# Approximate values from a learned model for real and hypothetical materials (not first-principles results)

ML-r2SCAN+rVV10 with HSE06 band edges run on AgCd2InS4 [I-42m], Tm-for-Cd substitution, growth conditions giving the lowest defect formation energy (remark: further charges may be stable) finished: ΔHf (EF = E_VBM + Eg/2) = 1.0 eV
ML-HSE06 run on pseudo-hollandite RbCr5Se8(010) surface, from the bulk band edges finished: ionization energy = 5.4 eV
ML-HSE06 + spin-orbit coupling run on In0.0625Al0.9375P/Al0.375Ga0.625As0.25P0.75 on GaAs0.4375P0.5625(001) (remark: this method failed a lab check) finished: valence band offset (In0.0625Al0.9375P relative to Al0.375Ga0.625As0.25P0.75) = -0.5 eV
ML-HSE06 on a learned potential's paths run on ordered Hg0.125Cd0.875S [F-43m], Cd vacancy migration, ion charge: 2, path: the easiest finished: migration barrier Em = 1.0 eV
ML-r2SCAN+rVV10, quasi-harmonic to first order run on PdPt17S36 [P2/m] finished: mean linear thermal expansion coefficient at 300 K from r2SCAN = 7 ppm/°C
ML-r2SCAN+rVV10 on a learned potential's paths run on Zn11Cd3Hg4S18 [I-42m], S vacancy migration, ion charge: -2, path: the easiest finished: migration barrier Em = 1.2 eV
ML-r²SCAN run on Ti11Rh4Zn9 [Cmmm] finished: unscreened plasma frequency = 2.0 eV
an ML model of a learned potential run on amorphous Ge21Sb3Si7Se50Te19 finished: density ρ = 4.3 g/cm^3
ML-r2SCAN+rVV10, from the Fermi surface run on ordered Mg0.5Zn0.5Pd [Fm-3m] finished: average plasma frequency = 7.4 eV
ML-r²SCAN run on praseodymium phosphate [I41/amd] finished: elastic shear modulus = 51 GPa
ML-HSE06 run on CaAl2Cu2O6 [I4/mmm] finished: estimated bandgap energy = 3.1 eV
ML-r²SCAN run on BaSc2Se4 [P-4m2] finished: enthalpy of formation = -2.0 eV per atom
ML-r2SCAN+rVV10 run on Cs2AuBr [P4/mmm] finished: lattice contribution to the thermal conductivity at 300 K (directional average, single isotope per element, r2SCAN + BTE) = 0.6 W m⁻¹ K⁻¹
ML-r2SCAN with HSE06 band edges run on CsNbBi2O6 [Pmn21], Cs vacancy (remark: further charges may be stable) finished: (0/1−) acceptor level above the valence band = 0.6 eV
ML-r²SCAN run on YbAu2O4I [P4/mmm] finished: elastic shear modulus = 35 GPa
ML-r2SCAN+U run on IrSO [I41/amd] finished: bulk modulus K = 195 GPa
ML-r2SCAN+rVV10 run on monolayer MoS2 on As(0001) finished: unrelaxed W_sep = 0.3 J/m2
ML-r2SCAN+rVV10 run on non-crystalline 59.2SiO2·38.8MgO·2Al2O3 (remark: a learned potential made the glass) finished: formation energy = -3.0 eV per atom
ML-r2SCAN and r2SCAN+rVV10 run on ordered Ba0.5Sr1.5TmAlTe5 [Cm] finished: static εr = 14
ML-r²SCAN run on Lu5Si3 on Si(110) finished: interfacial energy per unit area (γ_int) = 0.8 J/m2
ML-r2SCAN+rVV10 with HSE06 band edges run on La (111) coating on Sr-terminated SrHfO3 (010) (orthorhombic perovskite structure) finished: φBn = 1.1 eV
an ML model of the study of a defect (r2SCAN, against HSE06's band edges) run on Mg4Ta2O9 [P-3c1], interstitial H (remark: further charges may be stable) finished: mid-gap defect formation energy in the most favourable chemical-potential limit = 0.9 eV
ML-HSE06 run on SrYAgTe3(311) surface [Cmcm], from the bulk band edges finished: ionization energy = 4.8 eV
ML-r2SCAN+D3 run on non-crystalline As17Te25S58 (remark: a learned potential made the glass) finished: estimated electronic band gap ignoring tail states = 1.4 eV